Neural-network predictions for real and hypothetical materials (not first-principles results).

According to an ML model of a dielectric-dependent hybrid with spin–orbit coupling, the AgNbO3/NaTa0.25Nb0.75O3 heterojunction grown on YInO3(001) (remark: this method failed a lab check) has a hole barrier from the first layer into the second of 0.68 eV. At the ML-r2SCAN+rVV10 level, orthorhombic Mo2C(010)/zircon-type TaBO4(110) (remark: this method failed a lab check) shows a work of separation of 2.18 J/m². At the ML-r2SCAN+rVV10 with HSE06 band edges level, Au(100)/1L MoTe2 (remark: this method failed a lab check) shows an electron barrier of 0.65 eV. At the ML-r2SCAN level, kagome CsTi3Bi5 shows a predicted band gap of 0.00 eV. At the ML-r2SCAN with HSE06 band edges level, the Ge(110)–Sc3RuC4 interface (remark: this method failed a lab check) shows an electron barrier of 0.49 eV. At the ML-r2SCAN+rVV10 level, the (001) surface of La2CeNiO6 [P4/mmm] shows an ionization energy of 4.37 eV. At the ML-r2SCAN level, cubic LaZr6Be6Cu13 [P-43m, cubic] shows a plasma frequency of 2.63 eV. At the ML-r2SCAN+rVV10 with HSE06 band edges level, orthorhombic SrSn(010)/chalcopyrite CuBS2(110) (remark: this method failed a lab check) shows an electron barrier of 0.74 eV. At the ML-r2SCAN level, InSiTe glass (atomic ratio In:Si:Te = 17:41:42) (remark: a learned potential made the glass) shows a static dielectric constant of 19.0. At the ML-r2SCAN level, amorphous Si62Y23Al15 oxynitride with 27% N (remark: a learned potential made the glass) shows a predicted gap with tail states of 3.68 eV. At the ML-r2SCAN+rVV10 level, trigonal Cs2AgRhBr6 [P-3m1, trigonal] shows a predicted band gap of 1.42 eV. According to ML-HSE06 with spin–orbit coupling, the MgS0.1875Te0.8125/Hg0.5625Mg0.4375Te heterojunction grown on CdTe(001) (remark: this method failed a lab check) has a hole barrier from the first layer into the second of -0.59 eV. At the ML-r2SCAN level, trigonal V7Ni2 [P-3m1, trigonal] shows a bulk modulus of 197 GPa. According to ML-r2SCAN+rVV10 with HSE06 band edges, monolayer WSi2N4 on Td-WTe2 (remark: this method failed a lab check) has an electron barrier of 1.58 eV. According to ML-r2SCAN, Ge17.7Si12.3Ti3.3O66.7 glass (remark: a learned potential made the glass) has a static dielectric constant of 5.24. At the ML-RPBE level, the (0 1 0) facet of orthorhombic ordered Hf1.5Zr0.5N [Immm, orthorhombic] shows an adsorption energy of H by RPBE of -0.97 eV.